Estimated by a model fitted to DFT

beta-Si$_{3}$N$_{4}$, interstitial vanadium complexed with a selenium dopant on a nitrogen site / ML-DFT-HSE06 / binding energy of the complex for Fermi level at the conduction band minimum (> 0 is attractive) 0.51 eV
rutile TiO2 (space group P42/mnm), Cl_O-F_O pair / surrogate HSE06 / binding energy evaluated at the host's own trapped hole's level -0.04 eV
Co (space group #194), vacancy-mediated vanadium diffusion on the Co sublattice, hcp / ML-r2SCAN meta-GGA / migration barrier 0.78 eV
zinc-blende GaAs, nearest-neighbour pair of a single Hf atom replacing Ga and Mg substituting for Ga / ML-estimated HSE06 / pair binding energy for a Fermi level at the valence band's top 0.31 eV
CaF2 (space group Fm-3m), Li_Ca-Sr_Ca complex / estimated HSE06 / pair binding energy at total charge 0 0.43 eV
diamond cubic Si (space group Fd-3m), substitutional Au on the Si site and substitutional Al on the Si site side by side / ML-predicted HSE06 (remark: shallow levels aren't counted) / ε(+1/0) − E_V 0.13 eV
bixbyite In2O3, single Ba atom replacing In and a single Al atom replacing In side by side / estimated HSE06 (remark: shallow levels aren't counted) / location of ε(+1/0) above the valence band edge 0.62 eV
o-HfO2 (space group Pca21), B occupying one Hf site directly beside Ti occupying one Hf site / ML-estimated HSE06 / E_B (neutral) 0.38 eV